Output of a DFT surrogate for known or invented materials

Within ML-HSE06 + spin-orbit coupling, In$_x$Ga$_{1-x}$As (x = 0.75)/In$_{0.125}$Al$_{0.875}$As$_{0.4375}$P$_{0.5625}$ on a (001) GaP substrate (remark: this method failed a lab check) is found to have an E$_v$(In$_{0.75}$Ga$_{0.25}$As) - E$_v$(In$_{0.125}$Al$_{0.875}$As$_{0.4375}$P$_{0.5625}$) of 1.0 eV.
Within ML-HSE06 + spin-orbit coupling, Al0.5Ga0.5As0.8125Sb0.1875/In0.1875Al0.8125As0.875P0.125 on GaAs(110) (remark: this method failed a lab check) is found to have an E$_v$(Al$_{0.5}$Ga$_{0.5}$As$_{0.8125}$Sb$_{0.1875}$) - E$_v$(In$_{0.1875}$Al$_{0.8125}$As$_{0.875}$P$_{0.125}$) of 0.5 eV.
In$_{0.8125}$Ga$_{0.1875}$As$_{0.6875}$P$_{0.3125}$/GaAs$_{1-x}$Sb$_x$ (x = 0.75) on a (001) InP substrate was studied in ML-HSE06 + spin-orbit coupling (remark: this method failed a lab check), where its E$_v$(In$_{0.8125}$Ga$_{0.1875}$As$_{0.6875}$P$_{0.3125}$) - E$_v$(GaAs$_{0.25}$Sb$_{0.75}$) equals -0.7 eV.
Within ML-HSE06 + spin-orbit coupling, Hg$_{0.4375}$Zn$_{0.25}$Cd$_{0.3125}$Se/Zn$_x$Mg$_{1-x}$Se (x = 0.3125) on a (001) In$_{0.5}$Al$_{0.5}$As substrate (remark: this method failed a lab check) is found to have an E$_v$(Hg$_{0.4375}$Zn$_{0.25}$Cd$_{0.3125}$Se) - E$_v$(Zn$_{0.3125}$Mg$_{0.6875}$Se) of 0.8 eV.
Within ML-HSE06 + spin-orbit coupling, Cd0.4375Mg0.5625S0.875Te0.125/In0.5625Al0.4375As on GaAs(001) (remark: this method failed a lab check) is found to have an E$_v$(Cd$_{0.4375}$Mg$_{0.5625}$S$_{0.875}$Te$_{0.125}$) - E$_v$(In$_{0.5625}$Al$_{0.4375}$As) of -1.2 eV.
Within ML-HSE06 + spin-orbit coupling, In$_{0.9375}$Al$_{0.0625}$As$_{0.9375}$Sb$_{0.0625}$/Hg$_x$Mg$_{1-x}$Se (x = 0.125) on a (001) GaSb substrate (remark: this method failed a lab check) is found to have an E$_v$(In$_{0.9375}$Al$_{0.0625}$As$_{0.9375}$Sb$_{0.0625}$) - E$_v$(Hg$_{0.125}$Mg$_{0.875}$Se) of 1.3 eV.
In$_x$Ga$_{1-x}$As (x = 0.75)/In$_{0.0625}$Al$_{0.9375}$As$_{0.9375}$Sb$_{0.0625}$ on a (001) In$_{0.375}$Ga$_{0.625}$As substrate was studied in ML-HSE06 + spin-orbit coupling (remark: this method failed a lab check), where its E$_v$(In$_{0.75}$Ga$_{0.25}$As) - E$_v$(In$_{0.0625}$Al$_{0.9375}$As$_{0.9375}$Sb$_{0.0625}$) equals 0.4 eV.
ZnS$_{1-x}$Te$_x$ (x = 0.375)/AlAs$_{1-x}$P$_x$ (x = 0.4375) on a (110) InAs substrate was studied in ML-HSE06 + spin-orbit coupling (remark: this method failed a lab check), where its E$_v$(ZnS$_{0.625}$Te$_{0.375}$) - E$_v$(AlAs$_{0.5625}$P$_{0.4375}$) equals 0.0 eV.